ML estimates for known or invented materials (not simulated directly)

Within ML-r2SCAN, Cs12Te11S3O9 (P21) is found to have a high-frequency dielectric constant ε_∞ (r2SCAN) of 4.00. Within ML-r2SCAN, RaMg6CdSe4S4 (P1) is found to have a high-frequency dielectric constant ε_∞ (r2SCAN) of 4.35. Cd3SiP2S2 (P2/c) was studied in ML-r²SCAN and r²SCAN+rVV10, where its clamped-ion dielectric permittivity ε(∞) equals 7.07. Sr4GeS2 (I-42d) was studied in ML-r2SCAN, where its high-frequency dielectric constant ε_∞ (r2SCAN) equals 7.89.